Rough figures, taken from calculations and perturbed at random

bixbyite In2O3 [Ia-3], substitutional Mg on the In site immediately neighbouring one Sn atom in place of a host In atom by approximate HSE06 -> energy of the +1/0 transition below the conduction band bottom 2.3 eV
monoclinic HfO2 [P21/c], complex of La replacing a Hf atom and Sn at a Hf site by approximate HSE06 -> depth of the 0/-1 level below the CBM 4.69 eV
4H-SiC, O_C-V_C complex by approximate HSE06 -> CBM-referenced depth of ε(+2/+1) 2.18 eV